# Approximate values from a learned model for real and hypothetical materials (not first-principles results)

ML-DFT-HSE06 gives the (1-11) face of CaSi(PO4)2 [P-1] (from the bulk band edges) an ionisation energy of 9.23 eV.
ML-DFT-HSE06 gives the (012) face of CaSr2TiO5 [Immm] (from the bulk band edges) an ionisation energy of 5.35 eV.
ML-DFT-HSE06 gives the (111) surface of KNiF3 [Pm-3m] (from the bulk band edges) an ionisation energy of 7.84 eV.
ML-DFT-HSE06 predicts that the (010) face of calcium metatantalate [C2/m] (from the bulk band edges) has an ionisation energy of 8.07 eV.